Crystal & Symmetry & System & Theory & Work function [eV] \\
\hline
tetragonal RhMg$_4$Ge$_3$ (102) & P4/mmm & - & ML-r2SCAN & 3.89 \\
orthorhombic Sc$_3$InC$_4$ (011) & Immm & - & ML-PBEsol & 3.27 \\
Ag2RuO3 & C2/m & (021) surface & ML-r2SCAN & 5.01 \\
trigonal Cs$_2$Au (01-13) & P-3m1 & - & ML-r2SCAN+rVV10 & 1.87 \\
trigonal ScTi$_2$Al$_5$ (0001) & P-3m1 & - & ML-r2SCAN & 3.92 \\
Zr3CN2 & I4/mmm & (001) surface & ML-PBEsol & 2.41 \\
orthorhombic ZrSi (101) & Pnma & - & ML-r2SCAN & 3.59 \\
ZrPt4In4 & P63/mmc & (0001) surface & ML-r2SCAN & 4.30 \\